CaF2(111) on top of YSF(10-10), coincidence cell 2
functional: ML-r²SCAN+rVV10 with HSE06 band edges
valence band step from YSF to CaF2: -3.6 eV

Pnma CaSnO3(010) on R-3m Bi2Se3(0001)
functional: ML-r²SCAN+rVV10 with HSE06 band edges
valence band step from Bi2Se3 to CaSnO3: -1.2 eV